- MgAg3Au in P21/m: ML-DFT-r2SCAN absorption of a small sphere in water (400 to 700 nm) 30 μm²/μm³
- Ca6Sc5Ir4PtAu2 in P4/mmm, #123: ML-DFT-r2SCAN absorption of a small sphere in water (400 to 700 nm) 22 μm²/μm³
- ZnNi2Sb6 in Pbcn, #60: ML-DFT-r2SCAN absorption of a small sphere in water (400 to 700 nm) 10 μm²/μm³
- Ir5Al4Zn in P4/mmm: ML-DFT-r2SCAN absorption of a small sphere in water (400 to 700 nm) 16 μm²/μm³
- Cs3NaLaFe2Sn5 in Fm-3m, #225: ML-DFT-r2SCAN absorption of a small sphere in water (400 to 700 nm) 15 μm²/μm³
- YAl3Cd2Mo in P4mm, #99: ML-DFT-r2SCAN absorption of a small sphere in water (400 to 700 nm) 11 μm²/μm³
- MgTi3Ag8 in P-42m: ML-DFT-r2SCAN absorption of a small sphere in water (400 to 700 nm) 21 μm²/μm³
- Sc12Ge3Te2As6S in P3m1, #156: ML-DFT-r2SCAN absorption of a small sphere in water (400 to 700 nm) 13 μm²/μm³